| crystal | space group | case | theory | remark | result |
|---|---|---|---|---|---|
| Ta₅B₆/InP(110) stack | - | - | ML-r2SCAN with HSE06 band edges | this method failed a lab check | n-SBH 0.30 eV |
| non-crystalline Si₀.₁As₀.₀₉Sb₀.₀₇Te₀.₇₄ | - | - | ML-r2SCAN+D3 | a learned potential made the glass | formation energy E_f 0.07 eV atom⁻¹ |
| Zr₁₂Si₈SeS₃ | Pmm2 | - | ML-r2SCAN | - | estimated VBM–CBM gap 0.00 eV |
| CoGaVO4 | Imma | - | ML-HSE06 | - | m_e* 2.14 m_e |
| BiHfNbS₆ | P3̄1c | - | ML-r2SCAN | - | hole effective mass 0.44 m_e |
| Li4LaY2TlO8 | P21 | - | ML-r2SCAN | - | modulus of rigidity 45.3 GPa |
| BiRhTi4Sn14O40 | P1 | - | ML-r2SCAN | - | estimated VBM–CBM gap 0.71 eV |
| Sc₆Ni₈Pt₈Hg₇ | Fm3̄m | - | ML-r2SCAN | - | modulus of rigidity 37.8 GPa |
| C₂H₄Ag₂Ta₂O₅ | P2₁/c | - | ML-r2SCAN+rVV10 | - | modulus of rigidity 26.3 GPa |
| La2PtAg3Sn2 | P3m1 | - | ML-r2SCAN | - | ħω_p 3.44 eV |
| ZnSi/SiO₂ | - | - | ML-r2SCAN | a learned potential made the glass; this method failed a lab check | EWF 4.06 eV |
| Ba₈AgZn₂ | C2/m | - | ML-PBEsol with spin–orbit coupling | - | bulk resistivity at room temperature 165 μΩ cm |
| amorphous Hf96Ta4 oxide | - | - | ML-r2SCAN+rVV10 | a learned potential made the glass | modulus of elasticity in tension 150 GPa |
| TaAl₂Be₉ | R3̄m | - | ML-r2SCAN | - | modulus of rigidity 129 GPa |
| KNaSeO₃(0001) slab | P3̄ | - | ML-r2SCAN | - | VBM depth below vacuum 4.48 eV |
| LiGaSn | F-43m | (110) surface | ML-r2SCAN+rVV10 | - | work function φ 4.05 eV |